| compound | space group | case | method | result |
|---|---|---|---|---|
| MnRu3Ga2 | Cmmm | - | ML-r²SCAN | reflectivity (450 nm) 49.3 % |
| MgCdSi2P4 | I-4 | neutral Cd vacancy, cadmium-rich environment | ML-r²SCAN | change in total magnetic moment 0.48 Bohr magnetons |
| Ba12Au5In | Immm | - | ML-r²SCAN | ε2^inter(3 eV) 3.84 |
| CaGd2GeO6 | R3 | at 300 K | ML-r²SCAN | median τ of heat-carrying phonons 11.1 ps |